In place of calculations or measurements, all entries below give a machine-learned model's estimate of what the named method would yield. Some random noise has been added.

Within ML-estimated HSE06, the pair binding strength (energy by which the neutral pair lies below its separate neutral constituents) for Sb on a host lattice site in the first coordination shell of the Au interstitial in silicon comes to about 0.5 eV.
For a system consisting of B on the Si sublattice and the Au interstitial side by side in SiGe, the ML-estimated HSE06 pair binding strength (energy by which the neutral pair lies below its separate neutral constituents) is about 0.6 eV.
Our ML-estimated HSE06 estimate of the interstitial trapping energy for the defect in silicon made by adding the Ni_i defect to a vacancy with two Bi on neighbouring lattice sites (remark: all defects neutral) is 1.79 eV.
The short answer is that the ML-estimated HSE06 association energy (energy released on pairing, with all species neutral) for a pair of adjacent defects in germanium comprising a substitutional Br atom and a substitutional Au atom is 1.5 eV.
The binding energy (separated minus paired, all defects neutral) obtained with ML-estimated HSE06 for a complex of B substituting for Si and the Nb_Si substitutional defect at nearest-neighbour separation in SiGe (F-43m) is 1.09 eV.
The table lists the ML-estimated HSE06 complex binding energy (sum of the two neutral formation energies minus that of the neutral pair) for the nearest-neighbour configuration of one As atom in place of a host Si atom and the Pt-on-Si substitution in silicon as 1.5 eV.
Question: For the Ti interstitial as a nearest neighbour of substitutional Co in Si (Fd-3m) (remark: all defects neutral), what is the defect-pair binding energy in ML-estimated HSE06? Answer: 2.53 eV.
Our ML-estimated HSE06 estimate of the stepwise interstitial binding energy for the CV complex in germanium with the Nb interstitial attached (remark: all defects neutral) is about 4.80 eV.
This section concerns silicon containing an extra Ta atom between lattice sites attached to a monovacancy with four Zn substituted in its first shell, whose interstitial binding energy (relative to the existing neutral cluster and a distant neutral interstitial, positive if bound) in ML-estimated HSE06 is 1.77 eV.
If you need the binding energy (separated minus paired, all defects neutral) for a defect pair in Si with the W_i defect next to Hf at an interstitial site, ML-estimated HSE06 gives 1.2 eV.
Property: pair binding energy; system: the nearest-neighbour configuration of N at a site normally held by Si and one Nb atom in place of a host Ge atom in SiGe, ordered as zinc blende (the real alloy is random) (remark: all defects neutral); ML-estimated HSE06 value: 2.0 eV.
The ML-estimated HSE06 data give the neutral-state binding energy for B at a site normally held by Si with Ta on the Si sublattice as its nearest neighbour in Si (Fd-3m) as about 1.85 eV.
Next is a single C interstitial trapped by the Mg3V cluster in germanium, where ML-estimated HSE06 puts the sequential binding energy (energy with which the preformed neutral cluster holds one further neutral interstitial) at 3.57 eV.
Entry for the Ni interstitial as a nearest neighbour of the Ge-on-Si substitution in silicon: ML-estimated HSE06 neutral-pair binding energy (positive when the pair is more stable than its separate neutral parts) = about 0.16 eV.
Based on ML-estimated HSE06, the sequential binding energy (energy with which the preformed neutral cluster holds one further neutral interstitial) for germanium containing Ru at an interstitial site attached to the MgV cluster is estimated at about 2.37 eV.
